Values estimated by a neural network for known or invented materials (not simulated directly):

ML-hybrid DFT (HSE06) gives orthorhombic Y$_{2}$NbInMoO$_{9}$ [Pna2$_{1}$] a static relative permittivity of 29.2.